Estimated by a model fitted to DFT

According to ML-estimated r2SCAN+rVV10, a film of iron(100) (Im-3m) on niobium nitride (100) (Fm-3m) has an ideal work of separation of 2.89 J/m².